Neural-network predictions for materials that may not exist (not simulated directly)

With ML-DFT-r2SCAN, we obtain for Ga$_3$Cr in P2/m a L* value of 81.
Calculations on Sr$_4$MnFe$_6$CuC$_7$ in P2/c with ML-DFT-r2SCAN yield a L* value of 71.